Estimates, from a fitted model

compound | ML-estimated work function [eV]
YbAl8Cu18: 4.2
KSiTe₂: 4.3
Ge₄H₁₈C₃N₃Cl₁₃: 5.0
Si0.182Ge0.728N: 5.5
YbSi4BeN7: 4.6
CeTl6: 3.8
NdAlS₃: 5.0
KBi0.34Sb0.66Te2: 4.4
Cr0.0076Hf0.7544Ni2: 4.6
GaRh2: 4.8
SbBi (#160): 4.5
SnGe₂S₆: 5.4
GeS₀.₀₇Se₁.₉₃: 5.2
Hf₃Sb₄: 4.3
YbP₆ (#221): 4.5
Dy₄B₂O: 3.0